Machine-learning estimates, not calculations

formula	functional	remark	work of separation [J/m²]
cubic ZrIr3(111)/monoclinic In2Ge2O7(110)	ML-predicted r²SCAN+rVV10	this method failed a lab check: work of separation	2.09
hexagonal AuSn(10-11)/body-centered cubic Na(110)	ML-predicted r²SCAN+rVV10	-	1.55
orthorhombic Mo2C(111)/cubic NbC(100)	ML-predicted r²SCAN+rVV10	-	3.37
D8m W5Si3(101)/hexagonal Mo2GaC(0001)	ML-predicted r²SCAN+rVV10	-	5.13
rhombohedral CdCl2(0001)/rhombohedral Ga3PO7(11-20)	ML-predicted r²SCAN+rVV10	-	0.35
hexagonal MoP(10-11)/orthorhombic IrSi(101)	ML-predicted r²SCAN+rVV10	-	3.53
cubic RbAu(110)/cubic La2O3(110)	ML-predicted r²SCAN+rVV10	-	0.91
rhombohedral B13C2(01-12)/orthorhombic CaTiO3(010)	ML-predicted r²SCAN+rVV10	this method failed a lab check: work of separation	3.42
hexagonal GaN(10-10)/cubic CdSe(110)	ML-predicted r²SCAN+rVV10	-	0.72
TiSi2(010) (Fddd)/CrB-type TaB(111)	ML-predicted r²SCAN+rVV10	-	3.79
zircon-type CaCrO4(101)/orthorhombic P2O5(100)	ML-predicted r²SCAN+rVV10	-	0.34
orthorhombic Sr2SnS4(010)/orthorhombic Ca2Si(001)	ML-predicted r²SCAN+rVV10	-	1.03
monoclinic CuAl(001)/cubic NbO(100)	ML-predicted r²SCAN+rVV10	-	2.91
cubic TaN(100)/tetragonal TaTe4(100)	ML-predicted r²SCAN+rVV10	-	1.04
cubic Co2MnSi(110)/orthorhombic YSi(001)	ML-predicted r²SCAN+rVV10	-	2.7
Pnma MoGe2(101) on P42/nmc HfO2(100)	ML-predicted r²SCAN+rVV10	this method failed a lab check: work of separation	1.53
tetragonal Fe2B(211)/B2 PrHg(110)	ML-predicted r²SCAN+rVV10	-	2.73
orthorhombic PtGe(011)/hexagonal Cr2AlC(0001)	ML-predicted r²SCAN+rVV10	-	3.24
hexagonal MoP(0001)/Pu2C3-type Y2C3(100)	ML-predicted r²SCAN+rVV10	-	3.15
monoclinic Nb2Se(001)/cubic K2PtCl6(100)	ML-predicted r²SCAN+rVV10	this method failed a lab check: work of separation	0.5
Cmc21 Bi2SiO5(100) on I4/mmm Ba4Sb2O(001)	ML-predicted r²SCAN+rVV10	-	1.4
Fm-3m AcH2(110) on C2/m Ni3Sn4(001)	ML-predicted r²SCAN+rVV10	-	1.55
tetragonal TiAl(101)/cubic Ca3SnO(110)	ML-predicted r²SCAN+rVV10	this method failed a lab check: work of separation	1.23
rhombohedral NaHoS2(10-11)/cubic Mg2Ge(111)	ML-predicted r²SCAN+rVV10	-	0.71
R-3 NaBiO3(0001) on Cm ScAl3N4(010) [wurtzite (11-20)]	ML-predicted r²SCAN+rVV10	-	1.19
Ni(111)/OsO2(110) stack	ML-predicted r²SCAN+rVV10	this method has passed no lab check, and failed one on pairs that react	2.48
monoclinic ZrTe3(001)/face-centered cubic Al(100)	ML-predicted r²SCAN+rVV10	-	0.61
Fm-3m Th(111) on I4/m Ta4N5(100)	ML-predicted r²SCAN+rVV10	-	3.27
P3121 IrGe4(0001) on P42/nmc HfO2(101)	ML-predicted r²SCAN+rVV10	this method failed a lab check: work of separation	1.14
orthorhombic Nb5B6(010)/tetragonal SrO2(001)	ML-predicted r²SCAN+rVV10	this method failed a lab check: work of separation	5.38
Pmmn Cu3Ge(001) on Fm-3m Al(100)	ML-predicted r²SCAN+rVV10	-	2.26
Fd-3m TiW(100) [bcc (100)] on Fm-3m CaTe(100)	ML-predicted r²SCAN+rVV10	this method failed a lab check: work of separation	1.36